Estimates, from a fitted model

For each compound: ML-estimated a-axis lattice constant [ångströms]; ML-estimated Debye temperature [K]; ML-estimated bulk modulus [GPa]; ML-estimated heat of formation [eV/atom]
Nd0.98La0.02ClO (P4/nmm): 4.13, 320, 86, -3.49
Ni0.1Si0.9 (Fm-3m, #225): 8.1, 510, 107, -0.05
Li10Bi3 (P-43m, #215): 6.6, 270, 27.5, -0.59
YAl20Cr2 (Fd-3m): 13.8, 470, 96, -0.17
CeZnPd4 (F-43m, #216): 6.7, 260, 135, -0.70
Y2InAu (F-43m, #216): 7.8, 220, 75, -0.72
SmFe8.42Mo3.58 (I4/mmm): 8.4, 390, 184, -0.02
GeZnNi (P6_3/mmc, #194): 4.24, 340, 121, -0.25
CrAsO4 (P3121): 5.70, 500, 79, -1.82
CaMn1.9Cr0.1BiO6 (P4mm, #99): 4.52, 410, 111, -2.10
Cs2MoI6O18 (R-3, #148): 10.6, 210, 26.5, -0.79
PbI0.75Cl0.25F (P4/nmm, #129): 4.35, 140, 31.7, -1.58
CuSi2 (I41/a): 5.72, 460, 111, 0.00
In0.2432Ga0.7298Te (Fm-3m, #225): 8.7, 170, 29.7, -0.44
Yb1.666Ce0.034Ni21B6 (Fm-3m, #225): 10.6, 420, 210, -0.31
Te2C (Pa-3, #205): 7.7, 100, 7.6, 0.88
CsTmO2 (R-3m, #166): 3.45, 300, 88, -3.03
HfAs1.5105Ge0.0795Se0.39 (P4/nmm, #129): 3.91, 310, 120, -0.97
LaSiGaO5 (P3_1, #144): 7.9, 490, 135, -3.18
Ho2Ni1.78In0.97Si0.03 (P4/mbm, #127): 7.7, 260, 83, -0.56
Pt11P8 (P4_12_12, #92): 7.0, 240, 198, -0.51
MnS3 (I4/mmm, #139): 6.7, 330, 49.3, -0.57
K2GaLiF6 (Fm-3m, #225): 6.8, 410, 49.5, -3.16
Sr2Pt0.72Al8.28 (R-3c, #167): 9.0, 370, 68, -0.39